Surrogate-model predictions.

Calculations on the (10-12) InPt2Na2 surface (P-3m1, No. 164) with ML-r2SCAN+rVV10 yield a work function Φ of 3.25 eV.